Estimated by a model fitted to DFT

Compound & Case & Method & Result \\
\hline
m-HfO2 & Lu at a site normally held by Hf as a nearest neighbour of substitutional Al on the Hf site & ML-predicted HSE06 & neutral-state association energy 1.52 eV \\
wurtzite GaN & F at a site normally held by N and As occupying one N site side by side & ML-HSE06 & binding energy (attraction positive) for As_N(0) + F_N(0) → As_N–F_N(0) 0.84 eV \\